Compound  Space group  Method  Abbe's number
C10H12N2O11Se2U  P-1  ML-r2SCAN+rVV10 shifted to the HSE06 gap  28
Pb3Zn3W2O12  Ia-3d  ML-r2SCAN+U+rVV10 shifted to the HSE06 gap  15
Co8SOF12  P4_2/nmc  ML-r2SCAN+U shifted to the HSE06 gap  32
EuSrSiSe4  P2_1/m  ML-r2SCAN+rVV10 shifted to the HSE06 gap  13
Ba2EuPaO6  P2_1/c  ML-r2SCAN shifted to the HSE06 gap  38
Ba6Ac2Zn4Ge2O17  P-1  ML-r2SCAN shifted to the HSE06 gap  40
Si22H16N6O10Zn  P-1  ML-r2SCAN+rVV10 shifted to the HSE06 gap  18
K9Mg7AlTlH27  Imma  ML-r2SCAN shifted to the HSE06 gap  19
Cs4(HTeO4)(HSO4)3  P1  ML-r2SCAN shifted to the HSE06 gap  62
Rb2LiRh3F12  R-3m  ML-r2SCAN shifted to the HSE06 gap  18
LiHfCl4  Cmmm  ML-r2SCAN+U shifted to the HSE06 gap  11
Na3CoMnO5  C2/m  ML-r2SCAN+U shifted to the HSE06 gap  15
K2InF5  Pnma  ML-r2SCAN+U shifted to the HSE06 gap  82
TiTeO4  Pnma  ML-r2SCAN+U shifted to the HSE06 gap  19
NaInGe2O6  C2/c  ML-r2SCAN shifted to the HSE06 gap  43
Cd2MoO4(SeO3)  P2_1  ML-r2SCAN shifted to the HSE06 gap  30
Sr2ZrO4  Pbam  ML-r2SCAN shifted to the HSE06 gap  40
LiGeNbO5  C2/c  ML-r2SCAN shifted to the HSE06 gap  28
LiSrCoH6  F-43m  ML-r2SCAN shifted to the HSE06 gap  33
Rb5TlSe4  Pmmn  ML-r2SCAN+rVV10 shifted to the HSE06 gap  6
H16C18NOF4  P-1  ML-r2SCAN+rVV10 shifted to the HSE06 gap  14
Li3(H2SO4)(HSO4)3  P1  ML-r2SCAN shifted to the HSE06 gap  91
SrSiO2(OH)2  P2_12_12_1  ML-r2SCAN shifted to the HSE06 gap  77
Ba2Tb2Cu2Zr2O11  P4/mmm  ML-r2SCAN shifted to the HSE06 gap  14
NaTbO2  I41/amd  ML-r2SCAN shifted to the HSE06 gap  42
Ra2LuAmO6  Fm-3m  ML-r2SCAN shifted to the HSE06 gap  18
C13H12BeN3O3  P-1  ML-r2SCAN+rVV10 shifted to the HSE06 gap  18
BaLuGa3O7  Cmm2  ML-r2SCAN shifted to the HSE06 gap  44
Ca3HfZrCd3O10  C2/m  ML-r2SCAN shifted to the HSE06 gap  30
C12H11CuBrN3O  P-1  ML-r2SCAN+rVV10 shifted to the HSE06 gap  13
PaTl2Te3Br4Cl4  C2/m  ML-r2SCAN+rVV10 shifted to the HSE06 gap  9
SrAl2VF8  P2/m  ML-r2SCAN+U shifted to the HSE06 gap  56